## Na2Ag2CdCl6 (C2/m)
ML-r2SCAN+rVV10 results
E_form: -1.38 eV/atom

## Y5Ir2Pd (I4/mcm)
ML-DFT (r2SCAN) results
E_form: -0.79 eV/atom